TaPd3/BeTe(001) | ML-r²SCAN | interfacial energy σ 0.88 J/m^2
ZrZn/InAlAs2(001) | ML-r²SCAN | interfacial energy σ -0.10 J/m^2
CoSi on AlGaAs2(110) | ML-r²SCAN | interfacial energy σ 1.82 J/m^2
WNi4/GaP(100) | ML-r²SCAN | interfacial energy σ 0.43 J/m^2
RhGa/Si(111) | ML-r²SCAN | interfacial energy σ 0.26 J/m^2
TaCr2/Si(100) | ML-r²SCAN | interfacial energy σ 0.85 J/m^2
YCu2/InAs(110) | ML-r²SCAN | interfacial energy σ -0.82 J/m^2
Rh3Se8/Si(111), with Ga segregated at the interface | ML-r²SCAN | interfacial energy σ 0.25 J/m^2
ScIr2 on 6H-SiC(000-1) | ML-r²SCAN | interfacial energy σ 0.94 J/m^2
Au3In on Ga2AsSb(001) | ML-r²SCAN | interfacial energy σ 0.31 J/m^2
YNi/In2AsP(110) | ML-r²SCAN | interfacial energy σ -1.62 J/m^2
CoAs on InGaAs2(001) | ML-r²SCAN | interfacial energy σ 1.10 J/m^2
CaAl2/4H-SiC(0001) | ML-r²SCAN | interfacial energy σ 1.46 J/m^2
Sn/H-terminated diamond(100) | ML-r²SCAN | interfacial energy σ 0.69 J/m^2
YZn12/3C-SiC(100) | ML-r²SCAN | interfacial energy σ 1.97 J/m^2
Sn/Ga2AsP(001) | ML-r²SCAN | interfacial energy σ 0.50 J/m^2
ZrBi/6H-SiC(0001) | ML-r²SCAN | interfacial energy σ 1.58 J/m^2
Yb/ZnTe(001) | ML-r²SCAN | interfacial energy σ -3.10 J/m^2
HfGa3/ZnS(110) | ML-r²SCAN | interfacial energy σ 0.71 J/m^2
ScGa2/Si(111), with F segregated at the interface | ML-r²SCAN | interfacial energy σ -0.56 J/m^2
Hf3Si2 on Ge(001) | ML-r²SCAN | interfacial energy σ 0.77 J/m^2
ScB12/GaAs(110) | ML-r²SCAN | interfacial energy σ 1.65 J/m^2
AuCu/CdZnTe2(001) | ML-r²SCAN | interfacial energy σ 0.74 J/m^2
V5Si3/AlSb(110) | ML-r²SCAN | interfacial energy σ 1.61 J/m^2
C49-TiSi2/CdSe(0001) | ML-r²SCAN | interfacial energy σ 0.18 J/m^2
Pt3Si/AlGaSb2(001) | ML-r²SCAN | interfacial energy σ -0.31 J/m^2
ZrC/AlP(110) | ML-r²SCAN | interfacial energy σ 0.83 J/m^2
LaNi5 on InGaAs2(001) | ML-r²SCAN | interfacial energy σ -0.45 J/m^2
Ta5B6/6H-SiC(000-1) | ML-r²SCAN | interfacial energy σ 2.44 J/m^2
Pd2Si/AlP(110) | ML-r²SCAN | interfacial energy σ 1.13 J/m^2
ScSi/ZnO(000-1) | ML-r²SCAN | interfacial energy σ -5.20 J/m^2
Sc2Sb/GaAs(100) | ML-r²SCAN | interfacial energy σ -0.65 J/m^2